ML estimates for real and hypothetical materials (not calculations)

crystal  symmetry  functional  estimated E_gap [eV]
NaMn2O(HPO4)(PO4)  P2_1/m  ML-HSE06 hybrid DFT  2.33